According to ML-r2SCAN+rVV10, the Ni(100)/1L MoTe2 junction has a unrelaxed work of separation of 1.54 J/m².
At the ML model of a learned potential level, amorphous As24Sn26Si12Se38 shows a density of 4.71 g/cm³.
At the ML-RPBE level, the (13-4) surface of Li4B3C5 (Cm, No. 8) shows an adsorption energy of COOH by RPBE of -1.37 eV.
At the ML-r2SCAN+rVV10 level, bilayer SrThI6 (remark: this method failed a lab check) shows a work of separation of 0.266 J/m².
According to ML-r2SCAN+rVV10 with HSE06 band edges, a film of CrB(010) on MnO2(100) (remark: this method failed a lab check) has an electron barrier of 0.18 eV.
At the ML-r2SCAN+rVV10 with HSE06 band edges level, the Ag(111)/1L ZrNCl junction (remark: this method failed a lab check) shows an electron barrier of 0.12 eV.
At the ML-DFT-PBEsol level, MgZnBN (P-3m1, No. 164) shows a phonon-limited resistivity at 300 K of 21.0 μΩ cm.
According to ML-r2SCAN+rVV10, cadmium zinc beryllium sulfide (Cd2ZnBeS4) (I-4, No. 82) (for T = 300 K) has an isotopically pure lattice thermal conductivity of 7.9 W/(m K).
According to ML-HSE06 with spin–orbit coupling, the In0.125Al0.875P/AlSb0.625P0.375 heterojunction, (001) orientation, at the in-plane lattice constant of GaAs (remark: this method failed a lab check) has an electron barrier from the first layer into the second of 0.17 eV.
At the ML-r2SCAN+rVV10 level, Mo(110) on NbC(001) (rock salt structure) (remark: this method failed a lab check) shows a work of separation of 3.81 J/m².
At the ML-r2SCAN+rVV10 level, LaPb3(110) with an YPd3(110) overlayer (remark: this method failed a lab check) shows a work of separation of 2.72 J/m².
According to ML-DFT-r2SCAN, CuIn31Sb8P24 (R3m, No. 160) has a formation energy of -0.26 eV/atom.
At the ML-DFT-r2SCAN level, Li2B2Se3S (P1, No. 1) shows an electronic permittivity of 5.59.
At the ML-r2SCAN+rVV10 with HSE06 band edges level, a Se atom occupying a S lattice site in LiY3GeS7 (P63, No. 173) (growth conditions giving the lowest defect formation energy) (remark: further charges may be stable) shows a formation energy with Fermi level in mid gap of 0.29 eV.
According to ML-DFT-r2SCAN, bismuth osmium oxide (BiOsO4) (C2/c, No. 15) has a shear modulus of 66 GPa.
At the ML-HSEsol level, ZnGaBTe4 (I-4) shows a static dielectric constant of 10.5.
At the ML-r2SCAN+rVV10 level, W(110) on TiC(001) (remark: this method failed a lab check) shows a work of separation of 4.13 J/m².
According to ML-HSE06 with spin–orbit coupling, In0.6875Al0.125Ga0.1875As0.5Sb0.5/In0.25Al0.625Ga0.125As0.3125Sb0.6875 on InP(110) (remark: this method failed a lab check) has a hole barrier from the first layer into the second of 0.14 eV.
At the ML-r2SCAN+rVV10 level, the Sr-Mg-Cu compound SrMg3Cu2 (P6/mmm, No. 191) shows an estimated band gap of 0.00 eV.
At the ML-DFT-r2SCAN level, calcium nickel ruthenium boride (CaNiRuB2) (I-4m2, No. 119) shows a plasma frequency of 2.10 eV.
At the ML-DFT-r2SCAN level, the Mg-Pd-In compound Mg3PdIn (Pmmn, No. 59) shows a plasma frequency of 5.98 eV.
According to ML-DFT-r2SCAN, the (001) surface of tin carbide (Sn4C) (Pmma, No. 51) has a surface energy of 0.40 J/m2.
At the ML-r2SCAN+U level, barium terbium manganese oxide (Ba2Tb2Mn4O11) (Ibam, No. 72) shows a hole mass of 1.74 m_e.
At the ML-r2SCAN with HSE06's shift level, amorphous tellurium silicon zirconium zinc oxide (Te0.5Si0.29Zr0.15Zn0.06O1.94) (remark: a learned potential made the glass; this method failed a lab check) shows an estimated Tauc gap of 3.89 eV.
According to ML-DFT-r2SCAN, Nb6PdPtOF (P-6m2) has a plasma frequency of 3.33 eV.
At the ML-BEEF-vdW, on RPBE's structures level, the (0001) surface of GaCuBRu4 (P-6c2) shows an adsorption energy of H by BEEF-vdW of -0.43 eV.
At the ML-r2SCAN+U level, thallium copper oxide (Tl3CuO2) (P21/c, No. 14) (for T = 300 K) shows an isotopically pure lattice thermal conductivity of 0.61 W/(m K).
At the ML-DFT-r2SCAN level, the (130) surface of La-Au compound La5Au2 (C2/c, No. 15) shows a work function of 2.87 eV.
At the ML-r2SCAN+rVV10 level, amorphous Te-Ge-Se-Ga (15 at.% Ge, 11 at.% Se and 7 at.% Ga, balance Te) (remark: a learned potential made the glass) shows a density of 5.33 g/cm³.
According to ML-DFT-r2SCAN, CaLa3In2Cu8Ni (I4mm) has a plasma frequency of 3.38 eV.
According to ML-DFT-r2SCAN, Cu3InTe4 (P-4m2) has a shear modulus of 15.5 GPa.
At the ML-DFT-r2SCAN level, barium copper titanium sulfide (BaCu2TiS4) (I222, No. 23) shows an estimated band gap of 0.73 eV.